Estimated by a model fitted to DFT

monoclinic ZrO2 (P21/c), B-on-Zr substitution next to the K_i defect | ML-estimated HSE06 | energy gain upon B_Zr(-2) + K_i(0) → B_Zr–K_i(-2): 1.77 eV
4H-SiC (P63mc), nearest-neighbor pair of Zn replacing a C atom and As substituting for C | ML-estimated HSE06 (remark: shallow levels aren't counted) | ε(0/-1) − E_V: 1.51 eV
monoclinic HfO2, nearest-neighbour pair of Ag at a site normally held by Hf and Ag substituting for Hf | ML-HSE06 (remark: shallow levels aren't counted) | transition level above valence band (-1/-2): 1.04 eV